These calculated values have been blurred a little, so none is exact

approximate r2SCAN run on HfO2 (P21/c), interstitial As atom carrying total charge -1, monoclinic finished: long-range migration barrier (within the (1 0 0) plane) = 2.13 eV
approximate HSE06 run on zinc-blende GaAs, Ca_Ga with a neighbouring V_Ga, q = -4 (remark: The guest and the vacancy have formal charges of one sign, so they may repel, and be kept together only by the definition; The r2SCAN search in 216 sites also met a path whose top is at only about 1.9 eV; The lowest form's or the saddle's largest moves, in the smaller cell and then in HSE06, add up to over 0.8 Å, so HSE06's value is less sure) finished: migration enthalpy (in all three dimensions) = 2.39 eV
approximate HSE06 run on BN (F-43m), Mo migration by the interstitial mechanism, zinc-blende, charge +2 finished: activation energy for migration (in all three dimensions) = 2.24 eV
approximate r2SCAN run on GaN, Cr(i) with charge +3, wurtzite, unpaired electrons: 3 finished: migration enthalpy (within the (0 0 1) plane) = 2.18 eV
approximate r2SCAN run on MgO (Fm-3m), C on O moving with a neighbouring V_O, q = -2, rock-salt finished: diffusion barrier (in all three dimensions) = 5.52 eV
approximate r2SCAN run on zinc-blende CdTe, vacancy-assisted Sc on Cd sites (with V_Cd) carrying total charge -1 finished: migration energy (in all three dimensions) = 0.82 eV
approximate HSE06 run on BeO, Zn_i with charge 0, wurtzite finished: diffusion barrier (within the (0 0 1) plane) = 1.31 eV
approximate r2SCAN run on GeO2 (P42/mnm), interstitially diffusing In with charge +3, rutile (remark: In r2SCAN a form with the displaced host atom further from the guest, or the host further rearranged, lies up to 0.5 eV below the lowest compact form) finished: migration enthalpy (along [0 0 1]) = 0.63 eV
approximate r2SCAN run on zinc-blende GaP, interstitially diffusing Ca carrying total charge +2 finished: migration barrier (in all three dimensions) = 2.17 eV
approximate HSE06 run on SiC (P63mc), migration of interstitial lithium, 4H, charge +1 finished: migration barrier (within the (0 0 1) plane) = 2.21 eV
approximate r2SCAN run on ZnTe (F-43m), interstitially diffusing Ge carrying total charge 0, zinc-blende (remark: The lowest form's or the saddle's largest moves, in the smaller cell and then in HSE06, add up to over 0.8 Å, so HSE06's value is less sure) finished: long-range migration barrier (in all three dimensions) = 0.98 eV
approximate r2SCAN run on InGaAs2 (P-4m2), Pt migration by the interstitial mechanism, ordered zinc-blende, charge +1, unpaired electrons: 1 (remark: The search reached its limit of time before it had tried every likely hop, so a lower path is likelier than usual) finished: diffusion barrier (at least along [1 -1 0]) = 0.39 eV
approximate r2SCAN run on ZnO (P63mc), Ar migration by the interstitial mechanism, wurtzite, charge 0 finished: migration barrier (within the (0 0 1) plane) = 0.8 eV
approximate r2SCAN run on W (Im-3m), interstitial He atom, bcc finished: migration enthalpy (in all three dimensions) = 0.08 eV
approximate r2SCAN run on AlN, Mg(Al) diffusing via V(Al) [-4], wurtzite (remark: The guest and the vacancy have formal charges of one sign, so they may repel, and be kept together only by the definition) finished: migration barrier (within the (0 0 1) plane) = 2.31 eV
approximate HSE06 run on TiO2, Pt(i)^+2, anatase finished: migration barrier (in all three dimensions) = 1.88 eV
approximate HSE06 run on Sc2O3 (Ia-3), nitrogen migration by the vacancy mechanism, bixbyite, on O's site, paired with a vacancy of O, charge -1 finished: rate-limiting migration barrier (in all three dimensions) = 2.94 eV
approximate r2SCAN run on YOF (R-3m), Mn migration by the interstitial mechanism, rhombohedral, charge +3, unpaired electrons: 4 (remark: r2SCAN's barrier changed by +0.32 eV from the smaller supercell to the larger, so it may not be converged in the cell's size; In r2SCAN a form with the displaced host atom further from the guest, or the host further rearranged, lies up to 0.4 eV below the lowest compact form; In r2SCAN the search met a form with two or more host atoms on other elements' sites, 2.9 eV under the path's top; The r2SCAN search in 96 sites also met a path whose top is at only about 2.0 eV; The lowest form's or the saddle's largest moves, in the smaller cell and then in HSE06, add up to over 0.8 Å, so HSE06's value is less sure) finished: migration barrier (within the (0 0 1) plane) = 2.6 eV
approximate r2SCAN run on Y2O3, diffusing Na interstitials carrying total charge +1, bixbyite finished: activation energy for migration (in all three dimensions) = 0.99 eV
approximate r2SCAN run on InGaZnO4 (P2/m), As interstitial [+3], ordered crystalline finished: migration barrier (along [0 1 0]) = 1.6 eV
approximate r2SCAN run on NiSi, Zr_Ni + V_Ni complex, orthorhombic finished: migration barrier (along [0 1 0]) = 2.05 eV
approximate r2SCAN run on Al2O3, Ta on interstitial sites in charge state +2, corundum, unpaired electrons: 1 finished: hopping barrier for long-range diffusion (along [0 0 1]) = 2.92 eV
approximate r2SCAN run on TiN (Fm-3m), Ni on Ti moving with a neighbouring V_Ti, rock-salt finished: migration barrier (in all three dimensions) = 2.74 eV
approximate r2SCAN run on hafnon, HfSiO4, F_O-V_O pair in the +3 charge state (remark: The guest and the vacancy have formal charges of one sign, so they may repel, and be kept together only by the definition; The r2SCAN search in 324 sites also met a path whose top is at only about 1.7 eV) finished: energy barrier for diffusion (excluding formation) (in all three dimensions) = 2.24 eV